Estimates, from a fitted model

Columns: ML-estimated Debye temperature θ_D [kelvin]; ML-estimated bulk modulus [GPa]
NbTaSeW: 276 148
LaCu2Ga2: 279 83
LuMgCo4: 316 125
Sr2Os2O7: 402 150
BaMnSi [Pnma]: 224 31.6
ZnMoTaO4: 393 165
Ca6InCu6As9: 273 62
HAu: 160 59
Ir0.1Pt0.9: 237 279
Co0.9Ge0.1Li2O2: 549 90
Au0.92B0.08: 147 156
TaPdSe5: 184 34.8
EuFeS3: 279 63
BaAg2P2: 238 56
Lu2SnCd2: 209 67
YMo2Ga2N: 367 153
FeTiCu2P2: 390 139
Li5Sn4Pd4 [I4/m]: 246 76
HfNbSc: 234 92
TiCu4Au: 316 164
Ba2ZrSiS2O12: 375 64
TiRhSb: 332 139
YNi4V: 394 154
YbSnPd: 205 90
La3Sb4V3: 226 67
Bi2YPd: 172 79
ZnNb5Sn2: 327 156
PdTl: 187 92
K3Hf3BiO9: 407 125
NaGaGe: 246 35.9
TaSe1.67S0.33: 201 49.3
SmPd2Sn: 197 105